{"compound": "cobalt disilicide (111)/monolayer germanium selenide junction", "method": "ML-r2SCAN+rVV10 with HSE06 band edges", "remark": "this method failed a lab check", "electron barrier [eV]": 1.16}
{"compound": "La(SH)2I", "space_group": "P21/m", "method": "ML-r2SCAN", "hole mass [m_e]": 1.02}
{"compound": "cubic Ce3 P4", "space_group": "I-43d", "system": "(111) surface plane", "method": "ML-r2SCAN", "surface energy [J/m²]": 1.07}
{"compound": "Mg2Sn3O8", "space_group": "P63mc", "system": "interstitial Co", "method": "an ML model of the study of a defect (r2SCAN, against HSE06's band edges)", "remark": "further charges may be stable", "defect's formation energy in mid-gap, under the growth that favours it [eV]": -0.71}
{"compound": "hexagonal Co20 Ge2 Ni1 Pb6 Pt3", "space_group": "P63/mmc", "method": "ML-r2SCAN", "estimated band gap [eV]": 0.00}
{"compound": "film of nickel (001) on Ti-terminated pentatitanium trisilicide (10−11) (Mn5Si3 structure)", "method": "ML-r2SCAN+rVV10", "remark": "this method failed a lab check", "work of separation [J/m²]": 4.57}
{"compound": "hexagonal Al1 C2 V3", "space_group": "P63/mmc", "system": "v_V^0 defect, V-rich conditions", "method": "ML-r2SCAN", "formation energy [eV]": 3.72}
{"compound": "bilayer Sn3Te2", "method": "ML-r2SCAN+rVV10", "remark": "this method failed a lab check", "work of separation [J/m²]": 0.377}
{"compound": "cubic F6 Ga1 La1", "space_group": "Fm-3m", "method": "ML-HSE06", "electronic permittivity": 1.93}
{"compound": "AlO", "space_group": "P41212", "system": "neutral O vacancy, O-rich", "method": "ML-r2SCAN", "formation energy [eV]": 6.51}
{"compound": "silicon–InxGa1−xP (x = 0.0625) heterointerface, pseudomorphic on GaAs(001)", "method": "ML-HSE06 with spin–orbit coupling", "remark": "this method failed a lab check", "hole barrier from the first layer into the second [eV]": 0.17}
{"compound": "orthorhombic Ca1 Sc2 Te4", "space_group": "Cmcm", "system": "calculated at 300 K", "method": "ML-r2SCAN+rVV10", "isotopically pure lattice thermal conductivity [W/(m K)]": 1.58}
{"compound": "monoclinic Ag5 Ba2 O6 Y1", "space_group": "C2/m", "system": "(31-1) surface plane, from the bulk band edges", "method": "ML-r2SCAN", "ionization energy [eV]": 4.44}
{"compound": "Ca9MnCd3Ga2Ge", "space_group": "Fm-3m", "system": "(110) surface", "method": "an ML model of the study of adsorption in HSE06+D4 (starting from r2SCAN's structures)", "adsorption energy of H by HSE06+D4 [eV]": -0.84}
{"compound": "TlYSe2", "space_group": "R-3m", "system": "(12-32) surface", "method": "ML-r2SCAN+rVV10", "ionization energy [eV]": 4.83}
{"compound": "monolayer SnSe on ZrSiS", "method": "ML-r2SCAN+rVV10", "unrelaxed work of separation [J/m²]": 0.39}